Surrogate-model predictions

Calculations on Ir(001) on TaB(111) (CrB structure) with ML-r2SCAN+rVV10 (remark: this method has passed no lab check, and failed one on pairs that react) yield a W_sep of 6.19 J/m^2.
Calculations on a film of I-42m Cu2CdSnTe4(001) on R-3m NaRhO2(10-14) with ML-r2SCAN+rVV10 yield a W_sep of 0.83 J/m^2.